These calculated values have been blurred a little, so none is exact

Crystal; Space group; Case; Method; Remark; Result
β-Ga2O3; -; Li on Ga's site next to N on O's site; approximate HSE06; -; complex binding energy for total charge -2 -0.37 eV
monoclinic ZrO2; -; substitutional germanium on the zirconium sublattice next to nitrogen substituting for oxygen; approximate HSE06; "the host may rearrange around Ge_Zr–N_O(+7); Ge_Zr–N_O(+7) may not be converged"; reaction energy gain for Ge_Zr(+1) + N_O(+5) + h⁺ → Ge_Zr–N_O(+7) 1.32 eV
wurtzite AlN; -; nearest-neighbor pair of the N vacancy and a Ge_Al substitution; approximate HSE06; -; binding energy (positive if they attract) (Ge_Al(+1) + v_N(+2) → Ge_Al–v_N(+3)) -0.86 eV
zinc-blende GaP; F-43m; nitrogen atom occupying a phosphorus site paired with a Si_Ga substitution; approximate HSE06; -; binding energy (positive if they attract) (N_P(0) + Si_Ga(+1) + 2 e⁻ → N_P–Si_Ga(-1)) 1.09 eV
C-type Y2O3; -; 1NN complex of a single O vacancy with substitutional Ge on the Y site; approximate HSE06; -; binding energy for Ge_Y(-1) + v_O(0) → Ge_Y–v_O(-1) 0.98 eV
zinc-blende GaSb; F-43m; Si_Sb-V_Ga complex; approximate HSE06; Si_Sb–v_Ga can rearrange into a lower defect; defect-pair binding energy for Si_Sb(-1) + v_Ga(-1) → Si_Sb–v_Ga(-2) -0.37 eV
α-quartz SiO2; -; interstitial F next to interstitial H; approximate HSE06; F_i can rearrange into a lower defect; binding energy (positive if they attract) (between neutral defects) 5.91 eV
4H-SiC; -; vanadium atom occupying a silicon lattice site next to a beryllium atom occupying a silicon lattice site; approximate HSE06; -; binding energy of the complex (> 0 is attractive) for Be_Si⁻ + vanadium_Si⁺ -> (Be_Si–vanadium_Si)⁰ 0.47 eV
monoclinic HfO2; -; Ba on Hf's site next to C on O's site; approximate HSE06; -; fixed-charge binding energy for Ba_Hf(-2) + C_O(-2) → Ba_Hf–C_O(-4) -1.87 eV
β-Si3N4; -; B_Si-Ge_Si complex; approximate HSE06; some electrons of B_Si–Ge_Si(-3) may be the host's own; binding energy of the pair in charge state -3 -0.36 eV
hexagonal GaN; -; Li_Ga-Mg_Ga complex; approximate HSE06; -; binding energy of the pair in charge state -3 -1.27 eV
tetragonal SrTiO3; -; strontium vacancy beside lanthanum in place of one strontium atom; approximate HSE06; "sensitive to the host's soft mode; the perfect host can distort, which the reference lacks; the host may rearrange around v_Sr(0)"; charge-neutral pair binding energy 2.05 eV
diamond-cubic Ge; -; extra, interstitial oxygen atom beside the germanium vacancy; approximate HSE06; -; binding energy with pair and constituents neutral 1.49 eV
silicon; -; one Zn atom in place of a host Si atom with the Bi_Si substitutional defect as its nearest neighbour; approximate HSE06; -; E_B (neutral) 1.44 eV
bulk hexagonal BN; -; Be on B's site next to Si on B's site; approximate HSE06; -; binding energy (positive if they attract) (Be_B(0) + Si_B(+1) → Be_B–Si_B(+1)) 0.01 eV
Cu2O; Pn-3m; Mg substituting for Cu paired with Zn occupying one Cu site at nearest-neighbour distance; approximate HSE06; "the host may rearrange around Mg_Cu–Zn_Cu(0); the host may rearrange around Mg_Cu(-1)"; binding energy (Fermi level at the conduction band's bottom) 1.06 eV